Machine-learning estimates, not calculations

crystal; functional; remark; ideal work of separation [J m⁻²]
Pnma GdScO3(001) on Cmcm AgCuS(010); estimated r2SCAN+rVV10; -; 0.99
Imma MgB₇(001) on a R3̄m Ba₃Nb₂O₈(0001) substrate; estimated r2SCAN+rVV10; -; 1.09
P63/mmc La(0001) on Pm-3m PrHg(110); estimated r2SCAN+rVV10; -; 1.76
P6̄2m Pd₂Si(101̄0) on a R3̄m Bi₂Se₃(0001) substrate; estimated r2SCAN+rVV10; this method failed a lab check: work of separation; 0.82
P312 SrGeTeO₆(0001) on a P3̄m1 MgBr₂(0001) substrate; estimated r2SCAN+rVV10; -; 0.28
Pm3̄m CoAl(100) on an I4₁/amd WB(112) substrate; estimated r2SCAN+rVV10; -; 5.62
Pm-3m SrHg(110) on P63/mmc Nb2GaC(0001); estimated r2SCAN+rVV10; -; 2.4
P6₃/mmc PtSb(101̄1) on a Pm3̄m TmIn₃(100) substrate; estimated r2SCAN+rVV10; -; 2.47
R-3m RbLuS2(10-11) on Pna21 MgSiN2(100); estimated r2SCAN+rVV10; -; 0.56
Pm3̄m CoAl(110) on a F4̄3m AlAs(110) substrate; estimated r2SCAN+rVV10; this method failed a lab check: work of separation; 2
P4/mmm TiAl(001) on a P4/nmm BaHCl(001) substrate; estimated r2SCAN+rVV10; this method failed a lab check: work of separation; 0.71
C222₁ BaNb₂O₆(010) on a Fd3̄m Ca₂Ta₂O₇(110) substrate; estimated r2SCAN+rVV10; -; 1.13